Estimated by a model fitted to DFT

We ran estimated HSE06 on a complex of a La_Ge substitution and a C atom at an interstitial site in germanium and found that its pair binding energy for a Fermi level at the valence band's top is 1.04 eV. We ran ML-HSE06 on a nearest-neighbor pair of sulfur in place of one nitrogen atom and a S_N substitution in orthorhombic Si2N2O (remark: shallow levels aren't counted) and found that its 0/-2 level, VBM-referenced is 5.68 eV. We ran ML-predicted HSE06 on In on Be's site next to interstitial K in wurtzite BeO (remark: shallow levels aren't counted) and found that its location of ε(-1/-2) above the valence band edge is 8.84 eV. We ran estimated HSE06 on Te on O's site next to Ti on Hf's site in HfZrO4 [Pc] (an ordered alloy) (remark: shallow levels aren't counted) and found that its thermodynamic +2/0 level above the valence band is 2.1 eV. When Ag migration by the interstitial mechanism in GaN [P63mc] (wurtzite, charge +1) is calculated with ML-estimated r2SCAN, the activation energy for migration is 0.75 eV. We ran ML-predicted HSE06 on a single N atom replacing O in the first coordination shell of substitutional Ge on the Sc site in C-type Sc2O3 and found that its binding energy (attraction positive) for Ge_Sc(+1) + N_O(+3) → Ge_Sc–N_O(+4) is 0.53 eV. When the O_i defect adjacent to Li on the Al sublattice in α-Al2O3 is calculated with surrogate HSE06 (remark: shallow levels aren't counted), the thermodynamic -2/-4 level above the valence band is 5.02 eV. We ran surrogate HSE06 on the N_i defect adjacent to one F atom in an interstitial position in monoclinic HfO2 and found that its binding energy of the neutral pair is 2.26 eV.